Estimated by a model fitted to DFT

At the ML-HSE06 level, interstitial H neighboring In at the W position in 2H-tungsten diselenide (P6_3/mmc) shows an E_bind (energy released on pairing) for In(W)[−2] + H(i)[+1] -> (In(W)-H(i))[−1] of 0.99 eV.